Ba₃Al₆B₄As₂O₂₁ (Cmcm, no. 63) / ML-r²SCAN / predicted band gap 4.79 eV
calcium vanadium tungsten sulfide CaV₂W₄S₁₂ (P-31m, no. 162) / ML-r²SCAN+rVV10 / predicted band gap 0.65 eV
ordered RhSb₀.₇₅As₀.₂₅ (Pm, no. 6) / ML-r²SCAN / predicted band gap 0.00 eV
Ca2NiGa (R3m) / ML-r²SCAN+rVV10 / predicted band gap 0.00 eV